Surrogate-model predictions

When P-421c Pd4Se(100) on P6/mmm HfB2(11-20) is calculated with ML-r2SCAN+rVV10, the work of separation is 4.5 J/m².